Estimates, from a fitted model

For each compound: ML-estimated energy gap [electron-volts]; ML-estimated Debye temperature [K]; ML-estimated bulk modulus [GPa]
Sr5Ge2S2Br2N4 = 2.84 280 54
Ca2LaInTe5 = 1.37 190 34.8
Pt2O7 (space group Pbca) = 1.58 310 71
Cs2Al2Se5 = 2.63 140 14.3
K2Ta0.25Nb0.75CuSe4 = 2.11 160 19.7
As2BaMgSr = 1.40 250 39.8
Rb2SnCl5.91I0.09 = 4.14 150 12.3
Ba0.95Ca0.05As2 = 0.72 210 37.0
KLaW1.7Mo0.3O8 = 4.06 300 80
La4TbCu6.33S7O4 = 2.12 310 84
Sn0.36Pb0.64Se = 0.08 180 51
AgBiS0.96N0.04O = 1.49 220 74
Al0.21In0.79P = 1.92 330 74
WY3O6Cl3 = 3.67 370 112
ZnK2SiS4 = 3.97 250 24.8
EuZn3P3 = 1.12 330 66
TiSiRu1.9Pt0.1 = 0.22 530 256
ZnSmB5O10 = 6.48 680 173
Bi2Te2.67Se0.33 = 0.21 160 36.8
Zn0.27Be0.73S = 4.29 540 96
As4Br2O5 = 3.50 210 17.6
Cs3SmSb2Se8 = 1.59 140 17.0
Be17Co12O29 = 3.53 690 179
Mn7Sr3O15 = 1.71 480 122
Li0.43SnCu1.57S3 = 1.29 290 60
In8S4.2Te10.8 = 1.21 170 27.2
Fe2Na3B3O12 = 1.69 440 48.4
H2RuTeO6 = 1.86 420 78
Pt2SnSe6 = 0.98 210 44.5
AgPS = 1.51 230 53
DyLiS3 = 2.17 300 53
Ca2.7Ba0.3Sr2Cl2O4 = 5.75 370 69